Surrogate-model predictions

We ran ML-r2SCAN+rVV10 on NiAl(110) in contact with Ga-ended Ti2GaC(0001) (remark: this method has passed no lab check, and failed one on pairs that react) and found that its work of separation is 2.75 J/m².
When P-6m2 MoP(0001) on Cmc21 Mg2PN3(100) is calculated with ML-r2SCAN+rVV10 (remark: this method failed a lab check: work of separation), the work of separation is 1.97 J/m².
When tetragonal MgF2(100)/tetragonal PbTiO3(100) is calculated with ML-r2SCAN+rVV10, the work of separation is 0.69 J/m².
When Sn(100) in contact with LaPO4(001) is calculated with ML-r2SCAN+rVV10 (remark: this method failed a lab check: a work of adhesion's change between two substrates), the work of separation is 0.46 J/m².
We ran ML-r2SCAN+rVV10 on Os(0001) in contact with TiB(101) (remark: this method has passed no lab check, and failed one on pairs that react) and found that its work of separation is 4.55 J/m².
When cubic Mo3Ga(110)/C15 NdPt2(110) is calculated with ML-r2SCAN+rVV10, the work of separation is 4.13 J/m².
When orthorhombic Rb2PtS2(011)/tetragonal Pr2O2Te(101) is calculated with ML-r2SCAN+rVV10, the work of separation is 0.6 J/m².
When Ag(001) in contact with α-cristobalite-type SiO2(001) is calculated with ML-r2SCAN+rVV10 (remark: this method failed a lab check: a work of adhesion's change between two substrates), the work of separation is 1.14 J/m².
We ran ML-r2SCAN+rVV10 on I4/mmm Ca4As2O(001) on Pnma YCuS2(100) and found that its work of separation is 0.46 J/m².
When cubic Nb3Ge(110)/half-Heusler VFeSb(110) is calculated with ML-r2SCAN+rVV10 (remark: this method failed a lab check: work of separation), the work of separation is 3.82 J/m².
We ran ML-r2SCAN+rVV10 on Fd-3m LaPt2(110) on Pnma BeAl2O4(010) (remark: this method failed a lab check: work of separation) and found that its work of separation is 1.73 J/m².
We ran ML-r2SCAN+rVV10 on F-43m GaAs(111)A on Fddd RuGa2(001) and found that its work of separation is 1.6 J/m².